Estimated by a model fitted to DFT

We ran ML-DFT-HSE06 on Hf on O's site next to Nb on Hf's site in monoclinic HfO2 (P21/c) (remark: shallow levels aren't counted) and found that its transition level above valence band (+2/+1) is 3.41 eV.

We ran estimated DFT-HSE06 on interstitial F next to interstitial Li in diamond cubic Si (Fd-3m) (remark: shallow levels aren't counted) and found that its transition level above valence band (+2/0) is 0.29 eV.

We ran ML-DFT-HSE06 on the Ge_C–Mn_i complex in 3C-SiC (F-43m) (remark: shallow levels aren't counted) and found that its transition level above valence band (+2/+1) is 1.11 eV.

When the C_O–Cu_i complex in anatase TiO2 is calculated with ML-DFT-HSE06 (remark: shallow levels aren't counted), the transition level above valence band (+5/+3) is 2.96 eV.